orthorhombic CrHfO6Sb (Pnc2) by ML-r2SCAN+U and HSE06 → optical permittivity ε_opt 4.31
tetragonal BeP4Sn2Sr (I-4) by ML-DFT-r2SCAN → optical permittivity ε_opt 10.3